Estimated by a model fitted to DFT

- ZrSiO4 (I41/amd), Fe on Zr's site next to Hf on Zr's site: estimated HSE06 (remark: shallow levels aren't counted) acceptor level (0/1-) above E$_v$ 1.34 eV
- diamond cubic Si (Fd-3m), W on Si's site next to interstitial vanadium (V, which isn't a vacancy): ML-estimated HSE06 (remark: shallow levels aren't counted) donor level (1+/0) above E$_v$ 0.86 eV
- 2H-tungsten(IV) selenide, $\mathrm{Mg_{W}}$–$\mathrm{Na_{W}}$ center: surrogate HSE06 (remark: shallow levels aren't counted) triple acceptor level (2-/3-) above E$_v$ 1.26 eV
- HfZrO4 (Pc), P on O's site next to Zn on Hf's site, an ordered alloy: ML-predicted HSE06 (remark: shallow levels aren't counted) transition level (6+/5+) above E$_v$ 0.35 eV
- anatase titanium(IV) oxide, $\mathrm{In_{Ti}}$–$\mathrm{V_{Ti}}$ center: ML-HSE06 (remark: shallow levels aren't counted) acceptor level (0/1-) above E$_v$ 1.07 eV
- wurtzite AlN (P63mc), K on Al's site next to Ti on Al's site: estimated HSE06 (remark: shallow levels aren't counted) double acceptor level (1-/2-) above E$_v$ 4.74 eV
- diamond-cubic germanium, $\mathrm{Ag_{Ge}}$–$\mathrm{C_{i}}$ center: ML-estimated HSE06 (remark: shallow levels aren't counted) donor level (1+/0) above E$_v$ 0.04 eV
- HfO2 (Pca21), As on Hf's site next to a vacancy of Hf: ML-estimated HSE06 (remark: shallow levels aren't counted) transition level (5-/7-) above E$_v$ 5.44 eV
- hexagonal gallium mononitride, $\mathrm{Ba_{Ga}}$–$\mathrm{Mg_{Ga}}$ center: ML-HSE06 (remark: shallow levels aren't counted) double acceptor level (1-/2-) above E$_v$ 1.69 eV
- monoclinic zirconium(IV) oxide, $\mathrm{As_{Zr}}$–$\mathrm{O_{i}}$ center: ML-predicted HSE06 (remark: shallow levels aren't counted) double donor level (2+/1+) above E$_v$ 0.92 eV
- diamond (carbon), $\mathrm{P_{C}}$–$\mathrm{Fe_{i}}$ center: ML-estimated HSE06 (remark: shallow levels aren't counted) acceptor level (0/1-) above E$_v$ 4.21 eV
- hexagonal La2O3 (P-3m1), P on La's site next to interstitial H: surrogate HSE06 (remark: shallow levels aren't counted) transition level (3-/4-) above E$_v$ 5.15 eV
- monoclinic gallium sesquioxide, $\mathrm{Si_{O}}$–$\mathrm{K_{i}}$ center: ML-predicted HSE06 (remark: shallow levels aren't counted) transition level (3+/1+) above E$_v$ 2.1 eV
- cubic Y2O3 (Ia-3), Hf on Y's site next to Sn on Y's site: estimated HSE06 (remark: shallow levels aren't counted) double acceptor level (1-/2-) above E$_v$ 5.19 eV
- α-aluminum(III) oxide (R$\bar{3}$c), $\mathrm{Fe_{Al}}$–$\mathrm{Zr_{Al}}$ center: ML-predicted HSE06 (remark: shallow levels aren't counted) double donor level (2+/1+) above E$_v$ 0.74 eV
- β-trisilicon tetranitride (P6$_3$/m), $\mathrm{Al_{Si}}$–$\mathrm{Nb_{Si}}$ center: ML-HSE06 (remark: shallow levels aren't counted) double acceptor level (1-/2-) above E$_v$ 4.74 eV
- zincblende gallium(III) antimonide, $\mathrm{F_{Sb}}$–$\mathrm{Sn_{Ga}}$ center: ML-HSE06 (remark: shallow levels aren't counted) transition level (1+/1-) above E$_v$ 0.42 eV
- ceria (CeO2) (Fm-3m), Ca on Ce's site next to Ga on Ce's site: ML-estimated HSE06 (remark: shallow levels aren't counted) acceptor level (0/1-) above E$_v$ 0.9 eV
- cubic diindium trioxide, $\mathrm{Sr_{In}}$–$\mathrm{Cu_{i}}$ center: ML-HSE06 (remark: shallow levels aren't counted) donor level (1+/0) above E$_v$ 1.87 eV
- cubic zinc monoselenide, $\mathrm{O_{i}}$–$\mathrm{Se_{i}}$ center: ML-HSE06 (remark: shallow levels aren't counted) double donor level (2+/1+) above E$_v$ 0.27 eV
- tetragonal rutile tin(IV) oxide, $\mathrm{Ag_{Sn}}$–$\mathrm{In_{Sn}}$ center: ML-HSE06 (remark: shallow levels aren't counted) donor level (1+/0) above E$_v$ 0.28 eV
- zincblende indium monophosphide, $\mathrm{Re_{In}}$–$\mathrm{Mn_{i}}$ center: ML-HSE06 (remark: shallow levels aren't counted) donor level (1+/0) above E$_v$ 1.08 eV
- h-boron nitride (P6$_3$/mmc), $\mathrm{Sr_{B}}$–$\mathrm{B_{i}}$ center: surrogate HSE06 (remark: shallow levels aren't counted) donor level (1+/0) above E$_v$ 2.23 eV
- 4H-carborundum, $\mathrm{Pt_{Si}}$–$\mathrm{Ti_{Si}}$ center: surrogate HSE06 (remark: shallow levels aren't counted) acceptor level (0/1-) above E$_v$ 1.4 eV
- alpha-quartz SiO2 (P3221), Sb on Si's site next to interstitial H: ML-predicted HSE06 (remark: shallow levels aren't counted) transition level (2+/0) above E$_v$ 2.67 eV
- B4 zinc monoxide, $\mathrm{Be_{i}}$–$\mathrm{Zn_{i}}$ center: ML-HSE06 (remark: shallow levels aren't counted) transition level (4+/2+) above E$_v$ 1.99 eV
- zincblende gallium monoarsenide, Ga vacancy next to the vanadium interstitial: surrogate HSE06 (remark: shallow levels aren't counted) donor level (1+/0) above E$_v$ 0.15 eV
- cubic boron monoarsenide, substitutional K on the B site next to the vanadium interstitial: ML-HSE06 (remark: shallow levels aren't counted) donor level (1+/0) above E$_v$ 0.52 eV
- zincblende gallium monophosphide, $\mathrm{Cu_{Ga}}$–$\mathrm{Sn_{Ga}}$ center: ML-HSE06 (remark: shallow levels aren't counted) acceptor level (0/1-) above E$_v$ 0.49 eV
- CuAu-I ordered InGaAs2 (P-4m2), Sn on Ga's site next to interstitial N, an ordered alloy: estimated HSE06 (remark: shallow levels aren't counted) donor level (1+/0) above E$_v$ 0.08 eV
- 2H-tungsten(IV) sulfide (P6$_3$/mmc), $\mathrm{Be_{W}}$–$\mathrm{N_{i}}$ center: ML-estimated HSE06 (remark: shallow levels aren't counted) double acceptor level (1-/2-) above E$_v$ 0.92 eV
- indium gallium zinc oxide (P2/m), $\mathrm{Cd_{In}}$–$\mathrm{Sn_{In}}$ center, an ordered alloy: ML-predicted HSE06 (remark: shallow levels aren't counted) donor level (1+/0) above E$_v$ 0.26 eV